Estimates, from a fitted model

Columns: ML-estimated Debye temperature θ_D [K]; ML-estimated linear thermal expansion coefficient [ppm/K]; ML-estimated shear modulus [GPa]; ML-estimated melting point [kelvin]; ML-estimated compression modulus [gigapascals]
Mg₃In₂Ge₃N₈ 545 4.9 78 1763 149
TbRbTe₂ 176 18 17.9 1569 29.3
Hf₁.₄₉Ni₂Sn₁.₅₁ (P4₂/mnm) 317 10 71 1675 151
Ta₃TiSn₂C₂ 322 8 85 2237 185
Ga₁.₄Sb₀.₆Se₀.₃ 253 10 28.8 854 53
Sr2Ni 157 24 7.6 834 18.9
YbRh₂Ge₀.₀₂Si₁.₉₈ 338 10 72 1996 176
TeBr 136 32 8.2 477 15.7
GdFeS 305 13 49.7 1799 83
Eu₃Sn₂P₄ 244 13 31.2 1398 48.0
TlI₂ 92.8 37 6.1 560 14.4
Er₆GaTe₂ (P-62m) 207 12 32.3 1806 59
CaNi0.05AsPt0.95 252 14 36.5 1525 90
PtSmSi 258 10 46.9 2000 143
GeIrPb 196 11 42.3 1118 127
GeBMo 575 8.0 149 1897 214
RbSi3CSN5 410 12 28.6 1154 45.8
Sr₂Co₅P₂C₂O₈ 387 11 45.9 1497 87
Ba₃NiIrO₆ 286 13 42.2 1695 108
Ta6Mn5 351 9 107 2173 204
CsAs₂Ru₂ 217 18 27.2 1493 45.2
TiPd₂B₂ 429 10 95 1813 221
Na₈Ti₁₀N₂O₂₇ 500 15 41.4 1302 91
Ni₅PdP 381 13 69 1372 203